Properties predicted by machine learning

When Ba5Sb2O10 (Cmc21) is calculated with ML-DFT (r2SCAN), the total (electronic + ionic) dielectric constant is 18.4. We ran ML-DFT (r2SCAN) on RbTi<sub>2</sub>V<sub>16</sub>In<sub>3</sub> (P4/mmm) and found that its bulk modulus B<sub>0</sub> is 73 GPa. When the (10-1) surface of AuVF<sub>4</sub>·2H<sub>2</sub>O (C2/c) (from the bulk band edges) is calculated with ML-hybrid DFT (HSE06), the ionization energy is 6.60 eV. We ran ML-r2SCAN with HSE06 band edges on Se vacancy in Zn2SeS (R3m) (in the growth that favours it most) (remark: further charges may be stable) and found that its defect formation enthalpy with the Fermi energy at midgap is 1.94 eV. When Pna21 BeSiN2(010) on P42/mnm TiO2(100) is calculated with ML-r2SCAN+rVV10 with HSE06 band edges, the band offset VBM(BeSiN<sub>2</sub>) − VBM(TiO<sub>2</sub>) is 0.55 eV. We ran ML-DFT (r2SCAN) on HoGaSnO<sub>5</sub> (P2/m) and found that its average lattice thermal conductivity κ<sub>L</sub> at room temperature without isotope scattering (Boltzmann transport equation, r2SCAN) is 8.2 W m-1 K-1. When Sc6Ge2H6C (P4/mmm) is calculated with ML-DFT (r2SCAN), the bulk modulus B<sub>0</sub> is 99 GPa. When the β-Al<sub>0.25</sub>In<sub>0.5</sub>Ga<sub>1.25</sub>O<sub>3</sub>/β-Ga<sub>2</sub>O<sub>3</sub> heterojunction (substrate: β-Al<sub>0.75</sub>Ga<sub>1.25</sub>O<sub>3</sub>(010)) is calculated with an ML model of a dielectric-dependent hybrid + SOC (remark: this method failed a lab check), the band offset VBM(β-Al<sub>0.25</sub>In<sub>0.5</sub>Ga<sub>1.25</sub>O<sub>3</sub>) − VBM(β-Ga<sub>2</sub>O<sub>3</sub>) is 0.21 eV. When orthorhombic ZnSb(100)/tetragonal CaHCl(001) is calculated with ML-r2SCAN+rVV10 with HSE06 band edges, the band offset VBM(ZnSb) − VBM(CaHCl) is 2.33 eV. When the (10-11) surface of Ta<sub>3</sub>C (R-3m) is calculated with ML-DFT (r2SCAN), the workfunction is 4.07 eV. When C<sub>11</sub>H<sub>18</sub>Ag<sub>3</sub>N<sub>2</sub>NbO<sub>2</sub> (P-1) is calculated with ML-r2SCAN+rVV10, the hole eff. mass is 3.9 m_0. When CeO<sub>2</sub>(111) (fluorite type) covered by Al(111) is calculated with ML-r2SCAN+rVV10 (remark: this method failed a lab check), the work of separation (WoS) is 1.73 J/m^2. When the largely disordered Ca<sub>3</sub>Sr/amorphous Al<sub>2</sub>O<sub>3</sub> interface is calculated with ML-DFT (r2SCAN) (remark: a learned potential made the glass), the unrelaxed work of separation is 3.03 J/m^2. When the (10-1) surface of Sr<sub>10</sub>As<sub>2</sub>S<sub>7</sub> (P2<sub>1</sub>/c) is calculated with ML-DFT (r2SCAN), the ionization energy is 3.26 eV. We ran ML-r2SCAN+rVV10 on hexagonal Ti(10-10) deposited on cubic RuAl(110) (remark: this method failed a lab check) and found that its work of interfacial separation is 5.05 J/m^2. We ran ML-DFT (r2SCAN) on YScW<sub>2</sub> (Fm-3m) and found that its plasma frequency is 4.74 eV. When a neutral Mg-site vacancy in Mg<sub>3</sub>Al<sub>3</sub>Ag<sub>2</sub> (P4/mmm) (magnesium chemical potential at its upper limit) is calculated with ML-DFT (r2SCAN), the energy of formation is 0.43 eV. When the β-AlGaO<sub>3</sub>/β-In<sub>0.5</sub>Al<sub>0.5</sub>GaO<sub>3</sub> heterojunction (substrate: β-AlGaO<sub>3</sub>(010)) is calculated with an ML model of a dielectric-dependent hybrid + SOC (remark: this method failed a lab check), the band offset VBM(β-AlGaO<sub>3</sub>) − VBM(β-Al<sub>0.5</sub>In<sub>0.5</sub>GaO<sub>3</sub>) is -0.31 eV. We ran ML-r2SCAN+rVV10 on rhombohedral LiNbO<sub>3</sub>(11-20) deposited on cubic LaAlO<sub>3</sub>(110) (remark: this method failed a lab check) and found that its work of interfacial separation is 2.93 J/m^2. When the (211) surface of HfCo (Pm-3m) is calculated with ML-RPBE, the H adsorption energy (RPBE) is -0.72 eV. We ran ML-r2SCAN+rVV10 on K2TlSbCl6 (Cm) and found that its CBM effective mass is 0.91 m_0. We ran ML-DD-RSH-CAM on a Fe-on-Nb substitution in Nb<sub>2</sub>O<sub>3</sub>(SeO<sub>4</sub>)<sub>2</sub> (C2/c) (remark: further charges may be stable) and found that its (0/-1) thermodynamic transition level above the valence band edge is 2.22 eV. We ran ML-DFT (r2SCAN) on Pd<sub>5</sub>GaSe (P4/mmm) and found that its bulk modulus B<sub>0</sub> is 153 GPa. When BaSr4Pd (Imma) is calculated with ML-DFT (r2SCAN), the predicted band gap is 0.00 eV.